tetragonal Y5Ga2Ge (space group I4/mcm) | ML-r²SCAN | Debye temperature 290 K
Ba2Au3Sn (space group Pmm2) | ML-r²SCAN | plasmonic quality −ε1/ε2 at 633 nm 0.2